Machine-learning estimates, not calculations

{"formula": "P6/mmm YSi2(10-10) on Fm-3m DyH2(110)", "xc": "estimated r2SCAN+rVV10", "work of separation [J/m²]": 1.38}
{"formula": "BaMoO3(100) on a CoGa(110) substrate", "xc": "estimated r2SCAN+rVV10", "work of separation [J/m²]": 2.05}
{"formula": "CuPd(110) in contact with BeAl2O4(100)", "xc": "estimated r2SCAN+rVV10", "remark": "this method failed a lab check: a work of adhesion's change between two substrates", "work of separation [J/m²]": 1.56}
{"formula": "MgPd(111) on a Co2Si(100) substrate", "xc": "estimated r2SCAN+rVV10", "work of separation [J/m²]": 3.52}
{"formula": "P21/m MoTe2(001) on I41/amd TbVO4(110)", "xc": "estimated r2SCAN+rVV10", "remark": "this method failed a lab check: work of separation", "work of separation [J/m²]": 0.29}
{"formula": "Cs2O(0001) on a Ca2ZnN2(001) substrate", "xc": "estimated r2SCAN+rVV10", "work of separation [J/m²]": 0.27}
{"formula": "V3B4(112) on a Cu3Al(021) substrate", "xc": "estimated r2SCAN+rVV10", "work of separation [J/m²]": 3.15}
{"formula": "Im-3m Nb(110) on P63/mmc Tb(10-11)", "xc": "estimated r2SCAN+rVV10", "work of separation [J/m²]": 2.89}
{"formula": "P6422 TaSi2(10-10) on P6/mmm NbB2(0001)", "xc": "estimated r2SCAN+rVV10", "work of separation [J/m²]": 4.46}
{"formula": "RuO2(110) on a MgRh2O4(100) substrate", "xc": "estimated r2SCAN+rVV10", "remark": "this method failed a lab check: work of separation", "work of separation [J/m²]": 3.23}
{"formula": "Y(0001) in contact with MoN(0001)", "xc": "estimated r2SCAN+rVV10", "remark": "this method has passed no lab check, and failed one on pairs that react", "work of separation [J/m²]": 4.48}
{"formula": "CoSn(20-21) on a Na2S(111) substrate", "xc": "estimated r2SCAN+rVV10", "remark": "this method failed a lab check: work of separation", "work of separation [J/m²]": 0.39}
{"formula": "Hf5Ge3(10-10) on an Ir2Si(100) substrate", "xc": "estimated r2SCAN+rVV10", "work of separation [J/m²]": 5.66}
{"formula": "La2Zr2O7(110) on a K2Se3(100) substrate", "xc": "estimated r2SCAN+rVV10", "work of separation [J/m²]": 0.46}
{"formula": "RuAl(110) in contact with Y2SiO5(−111)", "xc": "estimated r2SCAN+rVV10", "remark": "this method failed a lab check: a work of adhesion's change between two substrates", "work of separation [J/m²]": 1.22}
{"formula": "hexagonal ZnS(10-10) on a Bi2O2S(110) substrate", "xc": "estimated r2SCAN+rVV10", "work of separation [J/m²]": 0.65}